{"compound": "amorphous Ge32As4Sb64", "method": "ML-r2SCAN+D3", "remark": "a learned potential made the glass", "estimated E_gap (excl. tail states) [eV]": 1.04}
{"compound": "amorphous Si63Ta33Sr4 oxide", "method": "ML-r2SCAN", "remark": "a learned potential made the glass", "estimated Eg (with band tails) [eV]": 3.99}
{"compound": "amorphous Si₁₁As₃₃Se₅₆", "method": "ML-HSE06", "remark": "a learned potential made the glass", "estimated E_gap (excl. tail states) [eV]": 2.39}
{"compound": "amorphous Ta₆Ge₃₀S₆₄", "method": "ML-r2SCAN+D3", "remark": "a learned potential made the glass", "estimated E_gap (excl. tail states) [eV]": 2.09}
{"compound": "amorphous 70MgO·30SiO₂", "method": "ML-HSE06", "remark": "a learned potential made the glass", "estimated Eg (with band tails) [eV]": 5.04}
{"compound": "amorphous 47.1Ga₂O₃·52.9TiO₂", "method": "ML-r2SCAN", "remark": "a learned potential made the glass", "estimated Eg (with band tails) [eV]": 3.16}
{"compound": "amorphous Si₀.₄₅Ga₀.₃₈La₀.₁₇O₀.₉₁₇N₀.₅₃₉", "method": "ML-HSE06", "remark": "a learned potential made the glass", "estimated Eg (with band tails) [eV]": 3.98}
{"compound": "amorphous 38.2Al₂O₃·14.5La₂O₃·26SiO₂·21.4TiO₂", "method": "ML-r2SCAN", "remark": "a learned potential made the glass", "estimated Eg (with band tails) [eV]": 3.45}
{"compound": "amorphous Si₀.₅Mg₀.₄Ti₀.₁O₁.₂₀₄N₀.₂₆₄", "method": "ML-r2SCAN", "remark": "a learned potential made the glass", "estimated Eg (with band tails) [eV]": 2.54}
{"compound": "amorphous Pd₄₉As₄₄Se₇", "method": "ML-r2SCAN+D3", "remark": "a learned potential made the glass", "estimated E_gap (excl. tail states) [eV]": 2.07}
{"compound": "amorphous Ge₃₄Si₉Se₅₇", "method": "ML-r2SCAN+D3", "remark": "a learned potential made the glass", "estimated E_gap (excl. tail states) [eV]": 1.73}
{"compound": "amorphous 47.9Al₂O₃·23.1Ta₂O₅·29.1SiO₂", "method": "ML-r2SCAN", "remark": "a learned potential made the glass", "estimated Eg (with band tails) [eV]": 3.86}
{"compound": "amorphous Si83Ti17 oxynitride with 9% N", "method": "ML-HSE06", "remark": "a learned potential made the glass", "estimated Eg (with band tails) [eV]": 3.77}
{"compound": "amorphous Si₀.₅₆Sc₀.₃₈Y₀.₀₆O₁.₆₂₄N₀.₁₀₄", "method": "ML-r2SCAN", "remark": "a learned potential made the glass", "estimated Eg (with band tails) [eV]": 3.81}
{"compound": "amorphous Ge₁₃As₁₈Te₂₂Se₄₇", "method": "ML-HSE06", "remark": "a learned potential made the glass", "estimated E_gap (excl. tail states) [eV]": 1.92}
{"compound": "amorphous 59.7SiO₂·29.9Y₂O₃·10.4MgO", "method": "ML-HSE06", "remark": "a learned potential made the glass", "estimated Eg (with band tails) [eV]": 5.64}
{"compound": "amorphous Ge₃₄As₉S₅₇", "method": "ML-HSE06", "remark": "a learned potential made the glass", "estimated E_gap (excl. tail states) [eV]": 2.55}
{"compound": "amorphous Ta₀.₆₁Si₀.₃₉O₁.₆₇₆N₀.₄₁₉", "method": "ML-HSE06", "remark": "a learned potential made the glass", "estimated Eg (with band tails) [eV]": 3.56}
{"compound": "amorphous Al74Sb26 oxide", "method": "ML-r2SCAN", "remark": "a learned potential made the glass", "estimated Eg (with band tails) [eV]": 3.25}
{"compound": "amorphous Ge₃₅Si₇Te₅₈", "method": "ML-HSE06", "remark": "a learned potential made the glass", "estimated E_gap (excl. tail states) [eV]": 1.29}
{"compound": "amorphous Si₉As₁₃Te₄₄Se₃₄", "method": "ML-HSE06", "remark": "a learned potential made the glass", "estimated E_gap (excl. tail states) [eV]": 1.66}
{"compound": "amorphous Ge₄₀Sb₁₀Te₂₃Se₂₇", "method": "ML-HSE06", "remark": "a learned potential made the glass", "estimated E_gap (excl. tail states) [eV]": 1.44}
{"compound": "amorphous Si₀.₈₂Y₀.₁₁Sr₀.₀₇O₁.₅₅₇N₀.₂₁₂", "method": "ML-r2SCAN", "remark": "a learned potential made the glass", "estimated Eg (with band tails) [eV]": 3.91}
{"compound": "amorphous Y₀.₆Si₀.₄O₁.₃N₀.₂₆₆", "method": "ML-HSE06", "remark": "a learned potential made the glass", "estimated Eg (with band tails) [eV]": 4.53}